Machine-learning estimates, not calculations

Formula & System & Theory & Complex binding energy, C_i(0) + N_i(-1) → C_i–N_i(-1) [eV] \\
\hline
germanium & one C atom in an interstitial position in the first coordination shell of the N_i defect & surrogate HSE06 & 2.51 \\